Task: estimate the ML-DFT-r2SCAN result for Rh6Nb2Zr12RbO9 (#227).
Answer: shear modulus 72 GPa

Task: estimate the ML-DFT-r2SCAN result for Co5Ge32Ir35Pd8 (#123).
Answer: shear modulus 71 GPa